# Values estimated by a neural network

- SmRh (100) (Pm-3m) deposited on BAs (110) (F-43m): ML-r2SCAN+rVV10 with HSE06 band edges (remark: this method failed a lab check; 4f levels left out) n-type barrier height 1.3 eV
- ZrAl3 (101) (I4/mmm) deposited on BeSiN2 (010) (Pna2_1): ML-r2SCAN+rVV10 with HSE06 band edges (remark: this method failed a lab check) n-type barrier height 3.1 eV
- P63/mmc NiAs(10-11) on F-43m AlSb(110): ML-r2SCAN+rVV10 with HSE06 band edges (remark: this method failed a lab check) n-type barrier height 1.0 eV
- CuAl2 (101) (I4/mcm) deposited on AlP (110) (F-43m): ML-r2SCAN+rVV10 with HSE06 band edges (remark: this method failed a lab check) n-type barrier height 0.6 eV